A fitted model's guesses.

When bilayer SiTePH3O3 is calculated with ML-r2SCAN+rVV10 (remark: this method failed a lab check), the ideal work of separation is 0.21 J m⁻².